Estimated by a model fitted to DFT

{"compound": "Ru7B3(11-20) (P6_3mc) deposited on indium(I) bromide (110) (Cmcm)", "method": "ML-r²SCAN+rVV10", "remark": "this method failed a lab check: work of separation", "work of separation [J/m²]": 1.73}
{"compound": "TiRe(110) (Pm-3m) deposited on zirconium dihydride (101) (I4/mmm)", "method": "ML-r²SCAN+rVV10", "work of separation [J/m²]": 3.42}
{"compound": "HfIr3(100) (Pm-3m) deposited on bismuth indate (100) (Pna2_1)", "method": "ML-r²SCAN+rVV10", "remark": "this method failed a lab check: work of separation", "work of separation [J/m²]": 2.68}
{"compound": "barium titanate (210) (P4mm) deposited on germanium telluride (11-20) (R3m)", "method": "ML-r²SCAN+rVV10", "work of separation [J/m²]": 0.79}
{"compound": "Ru2B3(10-10) (P6_3/mmc) deposited on Nb3Pt(110) (Pm-3n)", "method": "ML-r²SCAN+rVV10", "work of separation [J/m²]": 5.24}
{"compound": "Nb3Au(110) (Pm-3n) deposited on Ca2PI(10-14) (R-3m)", "method": "ML-r²SCAN+rVV10", "remark": "this method failed a lab check: work of separation", "work of separation [J/m²]": 1.49}
{"compound": "germanium(110) (Fd-3m) deposited on yttrium scandate (001) (Pnma)", "method": "ML-r²SCAN+rVV10", "work of separation [J/m²]": 1.54}
{"compound": "P63/mmc PdTe(10-11) on P4/mbm Mo3B2(100)", "method": "ML-r²SCAN+rVV10", "work of separation [J/m²]": 2.87}
{"compound": "neodymium metaborate (10-1) (C2/c) deposited on copper niobium sulfide (100) (P-43m)", "method": "ML-r²SCAN+rVV10", "work of separation [J/m²]": 0.62}
{"compound": "CoPt(001) (P4/mmm) deposited on aluminum antimonide (110) (F-43m)", "method": "ML-r²SCAN+rVV10", "remark": "this method failed a lab check: work of separation", "work of separation [J/m²]": 2.63}
{"compound": "barium zincate (01-12) (P3_121) deposited on barium orthoplumbate (001) (I4/mmm)", "method": "ML-r²SCAN+rVV10", "work of separation [J/m²]": 1}
{"compound": "zinc fluoride (100) (P4_2/mnm) deposited on lithium niobite (0001) (P6_3/mmc)", "method": "ML-r²SCAN+rVV10", "work of separation [J/m²]": 0.77}
{"compound": "zinc selenide (110) (F-43m) deposited on zinc thioaluminate (110) (Fd-3m)", "method": "ML-r²SCAN+rVV10", "work of separation [J/m²]": 0.47}
{"compound": "vanadium aluminum carbide (0001) (P6_3/mmc) deposited on cadmium uranate (010) (Cmmm)", "method": "ML-r²SCAN+rVV10", "remark": "this method failed a lab check: work of separation", "work of separation [J/m²]": 3.04}
{"compound": "platinum silicide (100) (Pnma) deposited on strontium cyanamide (01-12) (R-3m)", "method": "ML-r²SCAN+rVV10", "remark": "this method failed a lab check: work of separation", "work of separation [J/m²]": 0.91}
{"compound": "TiIr3(110) (Pm-3m) deposited on diyttrium carbide (0001) (R-3m)", "method": "ML-r²SCAN+rVV10", "work of separation [J/m²]": 3.81}
{"compound": "tungsten carbide (10-10) (P-6m2) deposited on diyttrium carbide (10-14) (R-3m)", "method": "ML-r²SCAN+rVV10", "work of separation [J/m²]": 3.19}
{"compound": "Pm-3m HoTl(111) on P63/mmc Ta2GaC(0001)", "method": "ML-r²SCAN+rVV10", "work of separation [J/m²]": 3.23}
{"compound": "magnesium oxide (100) (Fm-3m) deposited on KPrS2(10-14) (R-3m)", "method": "ML-r²SCAN+rVV10", "work of separation [J/m²]": 0.41}
{"compound": "I4/mmm Ba4Sb2O(001) on C2/m Gd3BiO3(100)", "method": "ML-r²SCAN+rVV10", "work of separation [J/m²]": 0.8}
{"compound": "gallium selenide (0001) (P-6m2) deposited on rubidium calcium fluoride (100) (Pm-3m)", "method": "ML-r²SCAN+rVV10", "work of separation [J/m²]": 0.25}
{"compound": "copper(111) (Fm-3m) deposited on Pd3S(111) (Cmcm)", "method": "ML-r²SCAN+rVV10", "work of separation [J/m²]": 3.06}
{"compound": "CoPt(001) (P4/mmm) deposited on platinum dioxide (100) (Pnnm)", "method": "ML-r²SCAN+rVV10", "remark": "this method failed a lab check: work of separation", "work of separation [J/m²]": 3.75}
{"compound": "Pnnm InS(100) on Cmce KO(110)", "method": "ML-r²SCAN+rVV10", "work of separation [J/m²]": 0.57}